Estimates, from a fitted model

compound | ML-estimated volume per atom [Å³]
Mn5Te4Br2O12: 16.49
H13SrC4I3Ga2O: 15.77
MnN3Cl2: 19.12
K3GeO3(BrH2): 18.63
Sr2CoNiN2: 17.36
CrH16C6N2OF6: 9.12
Ce4Ge2O7S3: 16.64
TeO8Cl6: 19.54